Estimates for ideal, clean interfaces

{"compound": "hexagonal Pd2Ge(11-21)/tetragonal pentatantalum trisilicide (101) junction", "method": "surrogate r2SCAN+rVV10", "work of separation [J/m²]": 3.7}
{"compound": "C15 LuIr2(100)/c-BN(100) junction", "method": "surrogate r2SCAN+rVV10", "remark": "this method failed a lab check: work of separation", "work of separation [J/m²]": 3.72}
{"compound": "Cmcm YGe(001) on Pm-3m TlBr(100)", "method": "surrogate r2SCAN+rVV10", "remark": "this method failed a lab check: work of separation", "work of separation [J/m²]": 0.66}
{"compound": "hexagonal YGa2(0001)/hexagonal LiPd(0001) junction", "method": "surrogate r2SCAN+rVV10", "work of separation [J/m²]": 3.4}
{"compound": "hexagonal tantalum disilicide (0001)/cubic cesium fluoride (110) junction", "method": "surrogate r2SCAN+rVV10", "remark": "this method failed a lab check: work of separation", "work of separation [J/m²]": 0.9}
{"compound": "Pnma PdSi(101) on P-3m1 CaZn2P2(0001)", "method": "surrogate r2SCAN+rVV10", "remark": "this method failed a lab check: work of separation", "work of separation [J/m²]": 1.28}
{"compound": "tetragonal Ti5Si4(001)/bcc sodium(100) junction", "method": "surrogate r2SCAN+rVV10", "work of separation [J/m²]": 1.23}
{"compound": "yttrium tantalate (−111)–titanium(0001) interface", "method": "surrogate r2SCAN+rVV10", "remark": "this method failed a lab check: a work of adhesion's change between two substrates", "work of separation [J/m²]": 2.45}
{"compound": "hexagonal ZrNi3(10-10)/hcp lutetium(10-10) junction", "method": "surrogate r2SCAN+rVV10", "work of separation [J/m²]": 4.17}
{"compound": "cubic titanium carbide (100)/cubic ZrRh3(110) junction", "method": "surrogate r2SCAN+rVV10", "work of separation [J/m²]": 3.49}
{"compound": "hexagonal beryllium(0001)/tetragonal ditantalum silicide (101) junction", "method": "surrogate r2SCAN+rVV10", "work of separation [J/m²]": 3.65}
{"compound": "hexagonal sodium peroxide (10-10)/cubic lithium selenide (110) junction", "method": "surrogate r2SCAN+rVV10", "work of separation [J/m²]": 1.28}
{"compound": "orthorhombic Y4C5(110)/fluorite-type nickel disilicide (111) junction", "method": "surrogate r2SCAN+rVV10", "work of separation [J/m²]": 2.2}
{"compound": "I4/m Nb4N5(100) on Im-3m Nb(110)", "method": "surrogate r2SCAN+rVV10", "work of separation [J/m²]": 3.51}
{"compound": "rock-salt holmium monosulfide (100)/cubic LuRh2(100) junction", "method": "surrogate r2SCAN+rVV10", "work of separation [J/m²]": 2.3}
{"compound": "tetragonal Zr5Te4(110)/orthorhombic LiC(112) junction", "method": "surrogate r2SCAN+rVV10", "remark": "this method failed a lab check: work of separation", "work of separation [J/m²]": 0.82}
{"compound": "Cu(111) on ZnWO4(010) (wolframite structure)", "method": "surrogate r2SCAN+rVV10", "remark": "this method failed a lab check: a work of adhesion's change between two substrates", "work of separation [J/m²]": 0.75}
{"compound": "Pm-3m CsCl(110) on P63/mmc InGaO3(0001)", "method": "surrogate r2SCAN+rVV10", "work of separation [J/m²]": 0.42}
{"compound": "Fm-3m LaMg3(111) on P6422 TaSi2(10-11)", "method": "surrogate r2SCAN+rVV10", "work of separation [J/m²]": 2.66}
{"compound": "monoclinic ditellurium pentoxide (001)/hexagonal molybdenum disulfide (0001) junction", "method": "surrogate r2SCAN+rVV10", "work of separation [J/m²]": 0.23}
{"compound": "cubic sodium bromide (110)/tetragonal lanthanum oxyfluoride (001) junction", "method": "surrogate r2SCAN+rVV10", "work of separation [J/m²]": 0.79}
{"compound": "Au(001) on SnO2(101) (rutile structure)", "method": "surrogate r2SCAN+rVV10", "remark": "this method failed a lab check: a work of adhesion's change between two substrates", "work of separation [J/m²]": 1.14}
{"compound": "strontium hafnate (001)–CuPd(110) interface", "method": "surrogate r2SCAN+rVV10", "remark": "this method failed a lab check: a work of adhesion's change between two substrates", "work of separation [J/m²]": 1.31}
{"compound": "P4/nmm HfSiS(001) on Pm-3m LaCd(100)", "method": "surrogate r2SCAN+rVV10", "work of separation [J/m²]": 1.65}
{"compound": "orthorhombic CaAg(010)/CsCl-type TmTl(111) junction", "method": "surrogate r2SCAN+rVV10", "work of separation [J/m²]": 1.55}
{"compound": "orthorhombic strontium pyrotantalate (010)/cubic ScPdSb(110) junction", "method": "surrogate r2SCAN+rVV10", "work of separation [J/m²]": 0.86}
{"compound": "I4/mmm La2BiO2(101) on R-3m Y2C(0001)", "method": "surrogate r2SCAN+rVV10", "work of separation [J/m²]": 1.81}
{"compound": "polar orthorhombic hafnia-type hafnium oxide (210)–lanthanum(111) interface", "method": "surrogate r2SCAN+rVV10", "remark": "this method failed a lab check: a work of adhesion's change between two substrates", "work of separation [J/m²]": 1.83}
{"compound": "cubic yttrium monoselenide (100)/rhombohedral aluminum carbide (0001) junction", "method": "surrogate r2SCAN+rVV10", "remark": "this method failed a lab check: work of separation", "work of separation [J/m²]": 0.63}
{"compound": "L-Mg2NF(001)/PbFCl-type neodymium oxychloride (001) junction", "method": "surrogate r2SCAN+rVV10", "work of separation [J/m²]": 0.55}
{"compound": "fcc rhodium(110)/β′-TaRu(110) junction", "method": "surrogate r2SCAN+rVV10", "work of separation [J/m²]": 5.57}
{"compound": "rock-salt terbium arsenide (100)/orthorhombic SrCaGe(001) junction", "method": "surrogate r2SCAN+rVV10", "remark": "this method failed a lab check: work of separation", "work of separation [J/m²]": 1}